Ge16Si19Te55S10 glass (at.%) / ML-r2SCAN with HSE06's shift (remark: a learned potential made the glass; this method failed a lab check) / estimated E_Tauc: 0.8 eV
SrO–SiO2–Al2O3 glass (51.3 mol% SrO, 44 mol% SiO2, 4.7 mol% Al2O3) / ML-r2SCAN with HSE06's shift (remark: a learned potential made the glass; this method failed a lab check) / estimated E_Tauc: 5.8 eV
In14Ge23Te63 glass (at.%) / ML-r2SCAN with HSE06's shift (remark: a learned potential made the glass; this method failed a lab check) / estimated E_Tauc: 0.6 eV
amorphous Si47B43Y10 oxide / ML-r2SCAN with HSE06's shift (remark: a learned potential made the glass; this method failed a lab check) / estimated E_Tauc: 7.0 eV
amorphous Ta72Mg16Ca12 oxide / ML-r2SCAN with HSE06's shift (remark: a learned potential made the glass; this method failed a lab check) / estimated E_Tauc: 4.8 eV
amorphous Si91Ca9 oxynitride with 43% N / ML-r2SCAN with HSE06's shift (remark: a learned potential made the glass; this method failed a lab check) / estimated E_Tauc: 5.2 eV
Na2O–BaO–WO3 glass (48.1 mol% Na2O, 31.1 mol% BaO, 20.7 mol% WO3) / ML-r2SCAN with HSE06's shift (remark: a learned potential made the glass; this method failed a lab check) / estimated E_Tauc: 4.0 eV
SiO2–B2O3–TiO2 glass (89.6 mol% SiO2, 4.2 mol% B2O3, 6.2 mol% TiO2) / ML-r2SCAN with HSE06's shift (remark: a learned potential made the glass; this method failed a lab check) / estimated E_Tauc: 5.4 eV
amorphous Si47Ti30B23 oxynitride with 45% N / ML-r2SCAN with HSE06's shift (remark: a learned potential made the glass; this method failed a lab check) / estimated E_Tauc: 3.4 eV
amorphous Zr64Si31Hf5 oxide / ML-r2SCAN with HSE06's shift (remark: a learned potential made the glass; this method failed a lab check) / estimated E_Tauc: 5.4 eV
Ti0.53In0.47O1.16N0.41 glass / ML-r2SCAN with HSE06's shift (remark: a learned potential made the glass; this method failed a lab check) / estimated E_Tauc: 3.0 eV
SiO2–B2O3 glass (71 mol% SiO2, 29 mol% B2O3) / ML-r2SCAN with HSE06's shift (remark: a learned potential made the glass; this method failed a lab check) / estimated E_Tauc: 8.2 eV
amorphous Ga56Al23Sb21 oxide / ML-r2SCAN with HSE06's shift (remark: a learned potential made the glass; this method failed a lab check) / estimated E_Tauc: 3.4 eV
TiO2–Y2O3 glass (83.7 mol% TiO2, 16.3 mol% Y2O3) / ML-r2SCAN with HSE06's shift (remark: a learned potential made the glass; this method failed a lab check) / estimated E_Tauc: 4.2 eV
In18Si18Te29Se35 glass (at.%) / ML-r2SCAN with HSE06's shift (remark: a learned potential made the glass; this method failed a lab check) / estimated E_Tauc: 1.3 eV
amorphous Al81Si13Ge6 oxide / ML-r2SCAN with HSE06's shift (remark: a learned potential made the glass; this method failed a lab check) / estimated E_Tauc: 5.3 eV
amorphous Ge31Sb8Se61 / ML-r2SCAN with HSE06's shift (remark: a learned potential made the glass; this method failed a lab check) / estimated E_Tauc: 1.4 eV
SiO2–Al2O3–HfO2 glass (74.7 mol% SiO2, 14.9 mol% Al2O3, 10.3 mol% HfO2) / ML-r2SCAN with HSE06's shift (remark: a learned potential made the glass; this method failed a lab check) / estimated E_Tauc: 6.4 eV
As25Sb26Se49 glass (at.%) / ML-r2SCAN with HSE06's shift (remark: a learned potential made the glass; this method failed a lab check) / estimated E_Tauc: 1.2 eV
HfO2–B2O3–Al2O3 glass (76.5 mol% HfO2, 19.8 mol% B2O3, 3.7 mol% Al2O3) / ML-r2SCAN with HSE06's shift (remark: a learned potential made the glass; this method failed a lab check) / estimated E_Tauc: 5.7 eV
Fe22Ge36Te32S10 glass (at.%) / ML-r2SCAN with HSE06's shift (remark: a learned potential made the glass; this method failed a lab check) / estimated E_Tauc: 1.0 eV
amorphous Sr59Te41 oxide / ML-r2SCAN with HSE06's shift (remark: a learned potential made the glass; this method failed a lab check) / estimated E_Tauc: 3.8 eV
TiO2–MgO–ZrO2 glass (40 mol% TiO2, 39 mol% MgO, 21 mol% ZrO2) / ML-r2SCAN with HSE06's shift (remark: a learned potential made the glass; this method failed a lab check) / estimated E_Tauc: 4.4 eV
amorphous Ta50Hf25Zr18Al7 oxide / ML-r2SCAN with HSE06's shift (remark: a learned potential made the glass; this method failed a lab check) / estimated E_Tauc: 4.8 eV
Y2O3–SiO2 glass (72.4 mol% Y2O3, 27.6 mol% SiO2) / ML-r2SCAN with HSE06's shift (remark: a learned potential made the glass; this method failed a lab check) / estimated E_Tauc: 5.5 eV
Ge0.52Bi0.26Si0.22O1.65N0.14 glass / ML-r2SCAN with HSE06's shift (remark: a learned potential made the glass; this method failed a lab check) / estimated E_Tauc: 4.1 eV
S50Te50 glass / ML-r2SCAN with HSE06's shift (remark: a learned potential made the glass; this method failed a lab check) / estimated E_Tauc: 0.8 eV
La27Zn24B20Se29 glass (at.%) / ML-r2SCAN with HSE06's shift (remark: a learned potential made the glass; this method failed a lab check) / estimated E_Tauc: 2.2 eV
Ta2O5–Ga2O3 glass (72 mol% Ta2O5, 28 mol% Ga2O3) / ML-r2SCAN with HSE06's shift (remark: a learned potential made the glass; this method failed a lab check) / estimated E_Tauc: 4.8 eV
Ge15Sb4Se11S70 glass (at.%) / ML-r2SCAN with HSE06's shift (remark: a learned potential made the glass; this method failed a lab check) / estimated E_Tauc: 2.2 eV
La0.39Hf0.39Si0.22O0.77N0.69 glass / ML-r2SCAN with HSE06's shift (remark: a learned potential made the glass; this method failed a lab check) / estimated E_Tauc: 3.5 eV
GeO2–BaO glass (95 mol% GeO2, 5 mol% BaO) / ML-r2SCAN with HSE06's shift (remark: a learned potential made the glass; this method failed a lab check) / estimated E_Tauc: 4.6 eV